Estimates for ideal, clean interfaces

| formula | functional | work of separation [J/m²] |
|---|---|---|
| TaTe₄(110) (P4/mcc)/LaMg(110) (Pm3̄m) | ML-predicted r²SCAN+rVV10 | 2 |